| compound | space group | case | theory | remark | result |
|---|---|---|---|---|---|
| BaZr$_x$Ti$_{1-x}$O$_3$ (x = 0.75)/LaScO$_3$ interface on La$_{0.5}$Y$_{0.5}$ScO$_3$(001) | - | - | an ML model of a dielectric-dependent hybrid + spin-orbit coupling | this method failed a lab check | valence band step from LaScO$_3$ to BaZr$_{0.75}$Ti$_{0.25}$O$_3$ -0.19 eV |
| tetragonal platinum monosulfide | P4$_2$/m, tetragonal | point defect Cl$_{\mathrm{S}}$, at the chemical potential limit most favorable to the defect | ML-r²SCAN with HSE06 band edges | further charges may be stable | defect formation energy with E$_F$ halfway between the VBM and CBM 1.19 eV |
| P63/mmc Zr(10-11) on Fm-3m NiO(100) | - | - | ML-r²SCAN+rVV10 with HSE06 band edges | this method failed a lab check | electron injection barrier 2.23 eV |
| triclinic BaNd$_8$TiAl$_4$O$_{21}$ | P$\bar{1}$, triclinic | - | ML-HSE | 4f levels left out | estimated band gap 4.77 eV |
| monoclinic TlCoAsO$_4$ | P2$_1$, monoclinic | (101) face, from the bulk band edges | ML-r²SCAN | - | E$_{vac}$ − E$_{VBM}$ 5.82 eV |
| monoclinic Mg$_2$CoI$_2$O$_8$ | C2/c, monoclinic | - | ML-r²SCAN+U | - | CBM effective mass 1.52 m0 |
| trigonal SrFe$_5$RuO$_{11}$ | P$\bar{3}$m1, trigonal | - | ML-r²SCAN+U | - | bulk modulus B$_0$ 160 GPa |
| PdBi$_2$–ML arsenene interface | - | - | ML-r²SCAN+rVV10 | - | unrelaxed work of adhesion 0.32 J m-2 |